Approximate values from a learned model for materials that may not exist

Formula; Space group; Case; Theory; Median free path ℓ of the phonons that carry heat [nm]
In1 Na1 P2 Se6; No. 9; T/K = 300; ML-r²SCAN; 21.5
Ga3 O6 Zr1; No. 14; T/K = 300; ML-r²SCAN; 15.9
Fe1 Ge1 Mo1; No. 216; T/K = 300; ML-r²SCAN; 49
TiAg2Mo2Pb2O13; P-1; at 300 K; ML-r²SCAN; 4.2
C5H5Br2N; Pca21; at 300 K; ML-r²SCAN; 9.3
NH4CH2NS2; Cc; at 300 K; ML-r²SCAN; 9.1
Bi1 Ce2 Cu1 S5; No. 62; T/K = 300; ML-r²SCAN; 21.4
Y2Te4O11; C2/c; at 300 K; ML-r²SCAN; 28.9
Be1 Mg1 N2; No. 122; T/K = 300; ML-r²SCAN; 54
Co6 Hg2 Se18 Sn3 Zn4; No. 82; T/K = 300; ML-r²SCAN+rVV10; 54
LiCaCuS2; P-1; at 300 K; ML-r²SCAN; 25.6
ordered CaTe0.2Se0.8; No. 71; T/K = 300; ML-r²SCAN+rVV10; 43
Ca5MgCrP2O13; P21/c; at 300 K; ML-r²SCAN+U; 14.3
Ag1 Au1 P3; No. 12; T/K = 300; ML-r²SCAN; 8.8
Ac1 Se3 Te1 Tl5; No. 15; T/K = 300; ML-r²SCAN+rVV10; 8.2
Ni2 O4 Sr1; No. 13; T/K = 300; ML-r²SCAN+U; 23.0
ordered CdSe0.75S0.25; No. 31; T/K = 300; ML-r²SCAN+rVV10; 140
Ca1 Li2 Ni1 O3; No. 160; T/K = 300; ML-r²SCAN; 22.3
Mn1 O5 Si1 Ti1; No. 2; T/K = 300; ML-r²SCAN+U; 8.1
Ba4GaMoPO6; Ccce; at 300 K; ML-r²SCAN; 27.8
B1 Ba2 Cl1 N2; No. 166; T/K = 300; ML-r²SCAN; 15.1
Cd3 Ni4 O8 Zn1; No. 166; T/K = 300; ML-r²SCAN; 40
Bi2 O1 Se1 Te1; No. 19; T/K = 300; ML-r²SCAN+rVV10; 10.9
YRhF6; R-3; at 300 K; ML-r²SCAN; 12.9
double perovskite Gd2ZnTiO6; -; T/K = 300; ML-r²SCAN; 39
Cu3 Hf1 In2 La1 Mg1 S9; No. 2; T/K = 300; ML-r²SCAN; 19.7
Hg1 Mg2 S3; No. 43; T/K = 300; ML-r²SCAN; 30.9
Ac1 Fe8 La7 O33; No. 111; T/K = 300; ML-r²SCAN+U; 23.6
Sr4O3Se; Cmmm; at 300 K; ML-r²SCAN+rVV10; 24.7
Fe1 Mo1 S6 Y2; No. 14; T/K = 300; ML-r²SCAN+U; 18.0
F1 Mg1 P1 Sr1; No. 129; T/K = 300; ML-r²SCAN; 17.6
Bi1 Ca1 O5 V1; No. 14; T/K = 300; ML-r²SCAN; 21.7